tetragonal CaKP(001) surface (P4/nmm) by ML-r2SCAN → IP 2.5 eV
monoclinic Cu₂In₂S₆Si(133̄) surface (Cc) by ML-r2SCAN+rVV10 → IP 5.5 eV
cubic MnTe(110) surface (Fm3̄m) by ML-r2SCAN → IP 4.8 eV
GeSbSe4 (C2/c), (001) surface by ML-r2SCAN → IP 5.6 eV
triclinic C₂₄H₂₄MnN₆O₁₀(100) surface (P1̄) by ML-r2SCAN → IP 4.3 eV
monoclinic Li₂S₄SiZn(010) surface (Pc) by ML-r2SCAN → IP 6.5 eV
perovskite CoHoO₃(121) surface by ML-r2SCAN (remark: 4f levels left out) → IP 5.6 eV
cubic BaTe(100) surface (Fm3̄m) by ML-r2SCAN → IP 4.5 eV
Zn3Fe2GeS8 (Aem2), (100) surface by ML-r2SCAN+rVV10 → IP 6.2 eV
BiAs3O6 (P-3), (01-13) surface by ML-r2SCAN → IP 5.9 eV
ideal β-cristobalite O₂Si(211) surface by ML-PBEsol → IP 7.3 eV
monoclinic F₈Lu₂Mg(111̄) surface (C2/m) by ML-r2SCAN+rVV10 → IP 9.2 eV
monoclinic Cu₂Se₃Zr(201̄) surface (C2/m) by ML-r2SCAN → IP 5.2 eV
trigonal N₂O₆Sr(0001) surface (P3̄) by ML-r2SCAN+U+rVV10 → IP 7.8 eV
Cu5O2(PO4)2 (P-1), (10-1) surface by ML-r2SCAN → IP 6.6 eV
triclinic Ba₂O₇V₂(132) surface (P1̄) by ML-r2SCAN → IP 6.8 eV
monoclinic Fe₂O₅Pt(111̄) surface (P2/m) by ML-r2SCAN → IP 6.0 eV
SiGeO3 (R-3), (0001) surface by ML-r2SCAN+rVV10 → IP 5.7 eV
rhombohedral IrKS₂(0001) surface (R3̄m) by ML-r2SCAN+rVV10 → IP 1.4 eV
triclinic Bi₂O₇Y₂(011) surface (P1) by ML-r2SCAN → IP 5.5 eV
tetragonal In₂KRbTe₄(211) surface (I422) by ML-r2SCAN+rVV10 → IP 4.9 eV
Bi8In7IrO24 (P-1), (021) surface by ML-r2SCAN → IP 4.5 eV
SrZrO3 (R-3m), (0001) surface by ML-r2SCAN+rVV10 → IP 4.3 eV
hexagonal Br₃H₄MnN(101̄0) surface (P6₃) by ML-r2SCAN+U → IP 6.3 eV
orthorhombic Ge₅SSe₄(113) surface (Cmc2₁) by ML-r2SCAN+rVV10 → IP 5.1 eV
tetragonal CaMg₄Te₅(110) surface (I4/mmm) by ML-r2SCAN+rVV10 → IP 4.9 eV
monoclinic GeNb₄O₂₁Ta₄(111̄) surface (P2/c) by ML-r2SCAN → IP 6.9 eV
monoclinic AsNaSeTe(100) surface (P2₁/c) by ML-r2SCAN → IP 5.0 eV
cubic CFe₆O₂₃Ti₈(211) surface (Fd3̄m) by ML-r2SCAN → IP 5.9 eV
orthorhombic CsErS₅Sb₂(001) surface (Pnma) by ML-r2SCAN (remark: 4f levels left out) → IP 5.3 eV
tetragonal AlNaSe₄Ti(100) surface (I4̄) by ML-r2SCAN → IP 6.4 eV
rhombohedral Al₇O₁₂P(101̄4) surface (R3̄) by ML-r2SCAN → IP 5.7 eV